Estimates from a network trained on simulations (not calculations):

Within ML-DFT-r2SCAN, Pt4Pd8B (#227) is found to have a shear modulus of 44.5 GPa. Within ML-HSE06 with spin-orbit coupling where it matters, averaged at 300 K, over all directions, GaY2AsS3O15 (#2) (carriers: holes) is found to have a mean hole mass in HSE06 of 8.5 mₑ. Within ML-r²SCAN+rVV10 with HSE06 band edges, the potassium (110)/carbon (001) (diamond structure) interface is found to have an electron barrier of 3.78 eV. Within ML-HSE06+SOC, Si0.25Ge0.75/Si0.6875Ge0.1875Sn0.125 on Ge(110) (remark: this method failed a lab check) is found to have a hole barrier from the first layer into the second of 0.17 eV.